crystal	symmetry	theory	energy of formation [eV/atom]
NbZnSi (niobium zinc silicide)	P-3m1	ML-DFT (r2SCAN)	-0.28
CaIn2O4 (calcium indium oxide)	Fddd	ML-r²SCANh	-2.16
Al3Te6Au3Kr	P-1	ML-r²SCAN+rVV10	-0.29
ordered Cs0.5Rb0.5Si2Ac2N5	Pmc21	ML-r²SCAN+rVV10	-1.34